These calculated values have been blurred a little, so none is exact

Crystal & Space group & System & Functional & Remark & Result \\
\hline
wurtzite AlN & - & Ca in place of one Al atom paired with a vacancy on the Al site & approximate HSE06 & Ca_Al–v_Al(+1) can rearrange into a lower defect; the host may rearrange around Ca_Al–v_Al(+1); the host may rearrange around Ca_Al–v_Al(0); Ca_Al–v_Al can rearrange into a lower defect & transition level above valence band (+1/0) 1.48 eV \\
bulk hexagonal BN & - & C at a site normally held by N immediately neighbouring the V_N defect & approximate HSE06 & C_N–v_N(-1) has rearranged away from the named sites; at or just beyond a band edge in HSE06 & thermodynamic charge transition level (-1/-2) from the valence band 5.22 eV \\
rhombohedral LaAlO3 & - & Mg on Al's site & approximate HSE06 & - & ε(0/-1) above the valence band maximum -0.04 eV \\
InGaZnO4 & P2/m & Li_Zn-Si_Ga complex, an ordered alloy & approximate HSE06 & - & energy of the +1/0 transition above the valence band top 0.43 eV \\
bixbyite In2O3 & - & Ga_In-V_In complex & approximate HSE06 & the host may rearrange around Ga_In–v_In(+1) & ε(+1/0) referenced to the valence band edge 0.92 eV \\
m-HfO2 & - & single Ti atom replacing Hf in the first coordination shell of one N atom in an interstitial position & approximate HSE06 & Ti_Hf–N_i(-3) can rearrange into a lower defect; a lower state of Ti_Hf–N_i(-4) may be missing; Ti_Hf–N_i can rearrange into a lower defect & -3/-4 thermodynamic level (from VBM) 4.62 eV \\
α-Al2O3 & - & Ti-on-Al substitution and the Ga_Al substitutional defect side by side & approximate HSE06 & - & 0/-1 level, VBM-referenced 6.48 eV \\
diamond cubic Si & - & Ga on the Si sublattice with Ga at a site normally held by Si as its nearest neighbour & approximate HSE06 & - & transition level for -1/-2 relative to the VBM 0.63 eV \\
hexagonal GaN & - & V_N defect directly beside substitutional Al on the Ga site & approximate HSE06 & - & +3/+1 ionization level above the VBM 0.23 eV \\